Estimated by a model fitted to DFT

{"formula": "Pm-3m LuPd(100) on I4/mcm Co2B(101)", "xc": "ML-r²SCAN+rVV10", "W_sep [J/m^2]": 4.49}
{"formula": "P-3m1 Co2AlSi2(0001) on P-6m2 LiPd(0001)", "xc": "ML-r²SCAN+rVV10", "W_sep [J/m^2]": 3.1}
{"formula": "platinum(110) (Fm-3m)/rubidium hexachloroplatinate (100) (Fm-3m)", "xc": "ML-r²SCAN+rVV10", "remark": "this method failed a lab check: work of separation", "W_sep [J/m^2]": 0.5}
{"formula": "gold(111) (Fm-3m)/Ca2ZnN2(110) (I4/mmm)", "xc": "ML-r²SCAN+rVV10", "remark": "this method failed a lab check: work of separation", "W_sep [J/m^2]": 1.26}
{"formula": "tantalum disulfide (0001) (P63/mmc)/iridium monosilicide (101) (Pnma)", "xc": "ML-r²SCAN+rVV10", "W_sep [J/m^2]": 1.14}
{"formula": "niobium nitride (10-11) (P-6m2)/LiRhO2(10-14) (R-3m)", "xc": "ML-r²SCAN+rVV10", "remark": "this method failed a lab check: work of separation", "W_sep [J/m^2]": 3.8}
{"formula": "iron palladium (101) (P4/mmm)/rhodium(110) (Fm-3m)", "xc": "ML-r²SCAN+rVV10", "W_sep [J/m^2]": 3.82}
{"formula": "zirconium disilicide (010) (Cmcm)/HfMo2(110) (Fd-3m)", "xc": "ML-r²SCAN+rVV10", "W_sep [J/m^2]": 4.9}
{"formula": "gallium fluoride (0001) (R-3c)/silica(10-10) (P3221)", "xc": "ML-r²SCAN+rVV10", "W_sep [J/m^2]": 1.98}
{"formula": "Rh(111) on Ti2N(110) (anti-rutile structure)", "xc": "ML-r²SCAN+rVV10", "remark": "this method has passed no lab check, and failed one on pairs that react", "W_sep [J/m^2]": 4.57}
{"formula": "I-43m Pd16S7(110) on F-43m CdSe(110)", "xc": "ML-r²SCAN+rVV10", "remark": "this method failed a lab check: work of separation", "W_sep [J/m^2]": 1.31}
{"formula": "silver(111) (Fm-3m)/YPt3(111) (Pm-3m)", "xc": "ML-r²SCAN+rVV10", "W_sep [J/m^2]": 2.77}
{"formula": "yttrium monoselenide (100) (Fm-3m)/NbRu(101) (P4/mmm)", "xc": "ML-r²SCAN+rVV10", "W_sep [J/m^2]": 1.94}
{"formula": "tantalum(100) (Im-3m)/BaAg2(011) (Imma)", "xc": "ML-r²SCAN+rVV10", "W_sep [J/m^2]": 1.85}
{"formula": "niobium arsenide (001) (I41md)/ScPt(110) (Pm-3m)", "xc": "ML-r²SCAN+rVV10", "W_sep [J/m^2]": 3.33}
{"formula": "P63mc Ru7B3(11-20) on P63/mcm Ti5Si3(10-10)", "xc": "ML-r²SCAN+rVV10", "W_sep [J/m^2]": 5.68}
{"formula": "hafnium carbide (110) (rock salt structure)–iridium(001) interface", "xc": "ML-r²SCAN+rVV10", "remark": "this method has passed no lab check, and failed one on pairs that react", "W_sep [J/m^2]": 5.51}
{"formula": "SrGa4O7(110) (C2/c)/lanthanum fluoride selenide (10-14) (P63/mmc)", "xc": "ML-r²SCAN+rVV10", "W_sep [J/m^2]": 1.35}
{"formula": "I4/mmm NbPd3(001) on Fm-3m CoSi2(111)", "xc": "ML-r²SCAN+rVV10", "W_sep [J/m^2]": 3.84}
{"formula": "magnesium diboride (10−11) (aluminium diboride structure)–magnesium(0001) interface", "xc": "ML-r²SCAN+rVV10", "remark": "this method has passed no lab check, and failed one on pairs that react", "W_sep [J/m^2]": 1.84}
{"formula": "ruthenium dioxide (100) (P42/mnm)/gadolinium oxide (110) (Ia-3)", "xc": "ML-r²SCAN+rVV10", "remark": "this method failed a lab check: work of separation", "W_sep [J/m^2]": 2.08}
{"formula": "osmium(10-11) (P63/mmc)/dirhodium phosphide (100) (Fm-3m)", "xc": "ML-r²SCAN+rVV10", "W_sep [J/m^2]": 5.62}
{"formula": "dihafnium sulfide (0001) (P63/mmc)/Ta5N6(0001) (P63/mcm)", "xc": "ML-r²SCAN+rVV10", "W_sep [J/m^2]": 2.7}
{"formula": "copper(110) (Fm-3m)/zinc orthostannate (001) (Imma) [spinel (100)]", "xc": "ML-r²SCAN+rVV10", "remark": "this method failed a lab check: work of separation", "W_sep [J/m^2]": 1.8}
{"formula": "Pnma Pt3Ge2(101) on P-3m1 Pr2O3(0001)", "xc": "ML-r²SCAN+rVV10", "remark": "this method failed a lab check: work of separation", "W_sep [J/m^2]": 1.3}
{"formula": "scandium trialuminide (111) (Pm-3m)/LuRh2(111) (Fd-3m)", "xc": "ML-r²SCAN+rVV10", "W_sep [J/m^2]": 4.33}
{"formula": "zinc fluoride (110) (P42/mnm)/yttrium platinum antimonide (110) (F-43m)", "xc": "ML-r²SCAN+rVV10", "W_sep [J/m^2]": 1.37}
{"formula": "Cd(0001) on Ti-ended Ti3SiC2(0001) (312 MAX structure)", "xc": "ML-r²SCAN+rVV10", "remark": "this method has passed no lab check, and failed one on pairs that react", "W_sep [J/m^2]": 3.06}
{"formula": "YAg(111) (Pm-3m)/bismuth triiodide (0001) (R-3)", "xc": "ML-r²SCAN+rVV10", "remark": "this method failed a lab check: work of separation", "W_sep [J/m^2]": 1.26}
{"formula": "V(110) on TiSi2(001) (C54 structure)", "xc": "ML-r²SCAN+rVV10", "remark": "this method has passed no lab check, and failed one on pairs that react", "W_sep [J/m^2]": 4.94}
{"formula": "P6/mmm ThNi2(0001) on P-3m1 Zr5Te6(10-10)", "xc": "ML-r²SCAN+rVV10", "W_sep [J/m^2]": 2.66}
{"formula": "strontium(0001) (P63/mmc)/dysprosium dihydride (110) (Fm-3m)", "xc": "ML-r²SCAN+rVV10", "W_sep [J/m^2]": 0.94}